Approximate values: calculated results with some random noise added.

The approximate dielectric-dependent hybrid with spin–orbit coupling number for the VBO (SrHfO3 relative to Y0.5Bi0.5Sc0.25In0.75O3) of SrHfO3/Y0.5Bi0.5Sc0.25In0.75O3 on PbHf0.75Ti0.25O3(001) is about -1.4 eV.
For reference, the approximate HSE06 with spin–orbit coupling VBO (CdSe0.0625Te0.9375 relative to Hg0.5Cd0.5Te) for CdSeTe (93.75% Te)/HgCdTe (50% Hg), coherently strained to (001)-oriented CdTe is -0.09 eV.
Approximate HSE06 with spin–orbit coupling puts the VBO (GaAs relative to AlAs0.9375Sb0.0625) for GaAs/AlAs0.9375Sb0.0625 on GaAs(110) at 0.30 eV.
The approximate HSE06 with spin–orbit coupling data give the VBO (MgS0.5Se0.5 relative to GaAs) for MgS0.5Se0.5/GaAs on GaAs(110) as -2.10 eV.
For reference, the approximate HSE06 with spin–orbit coupling VBO (AlAs0.5P0.5 relative to AlAs0.1875P0.8125) for AlAsP (50% P)/AlAsP (81.25% P), coherently strained to (001)-oriented AlAs0.1875P0.8125 is 0.32 eV.
When Sr0.5Pb0.5HfO3/SrZrO3, coherently strained to (001)-oriented SrZrO3 is treated with approximate dielectric-dependent hybrid with spin–orbit coupling, the VBO (Sr0.5Pb0.5HfO3 relative to SrZrO3) is 1.70 eV.
Note on ZnO/MgZnO (18.75% Mg), coherently strained to (10−10)-oriented GaN (remark: this method failed a lab check: barrier for holes): VBO (ZnO relative to Mg0.1875Zn0.8125O) with approximate HSE06 with spin–orbit coupling is about 0.22 eV.
According to approximate HSE06 with spin–orbit coupling, the VBO (In0.4375Ga0.5625Sb relative to InAs0.375Sb0.625) for InGaSb (43.75% In)/InAsSb (62.5% Sb), coherently strained to (001)-oriented InAs0.375Sb0.625 (remark: a layer has next to no gap) equals about 0.04 eV.
The entry for Ba0.5Sr0.5Sn0.5Ti0.5O3/Ba0.5Sr0.5Hf0.75Ti0.25O3, coherently strained to (001)-oriented Ba0.5Sr0.5Sn0.5Ti0.5O3 records the approximate dielectric-dependent hybrid with spin–orbit coupling VBO (Ba0.5Sr0.5Sn0.5Ti0.5O3 relative to Ba0.5Sr0.5Hf0.75Ti0.25O3) as about 0.00 eV.
With approximate HSE06 with spin–orbit coupling, the VBO (GaSb relative to Al0.5625Ga0.4375Sb) for GaSb/AlGaSb (56.25% Al), coherently strained to (001)-oriented InAs is 0.32 eV.
The predicted VBO (KSbO3 relative to KNbO3) for KSbO3/KNbO3, coherently strained to (001)-oriented SrTiO3, using approximate dielectric-dependent hybrid with spin–orbit coupling, is -0.18 eV.
For Cd0.0625Mg0.9375S0.1875Se0.8125/HgCdS (50% Hg), coherently strained to (001)-oriented InP, the VBO (Cd0.0625Mg0.9375S0.1875Se0.8125 relative to Hg0.5Cd0.5S) at the approximate HSE06 with spin–orbit coupling level of theory is about -0.7 eV.
Within approximate dielectric-dependent hybrid with spin–orbit coupling, the VBO (β-Al0.25In0.25Ga1.5O3 relative to β-Ga2O3) for β-Al0.25In0.25Ga1.5O3/β-Ga2O3, coherently strained to (010)-oriented β-Al0.25In0.25Ga1.5O3 (remark: this method failed a lab check: barrier for holes) comes to about 0.05 eV.
Approximate HSE06 with spin–orbit coupling | SiGe (12.5% Ge)/Si, coherently strained to (001)-oriented Si0.875Ge0.125 | VBO (Si0.875Ge0.125 relative to Si) | about -0.13 eV
Here the VBO (In0.375Ga0.625As relative to In0.75Al0.25As) for InGaAs (37.5% In)/InAlAs (75% In), coherently strained to (001)-oriented InP is given by approximate HSE06 with spin–orbit coupling as about 0.07 eV.
As for GaAsP (56.25% P)/Al0.75Ga0.25P0.875Sb0.125, coherently strained to (001)-oriented In0.5Ga0.5P, the VBO (GaAs0.4375P0.5625 relative to Al0.75Ga0.25P0.875Sb0.125) with approximate HSE06 with spin–orbit coupling comes out at 0.2 eV.
For Al0.625Ga0.375P/GaP on Al0.25Ga0.75P(001), the VBO (Al0.625Ga0.375P relative to GaP) expected from approximate HSE06 with spin–orbit coupling is about -0.4 eV.
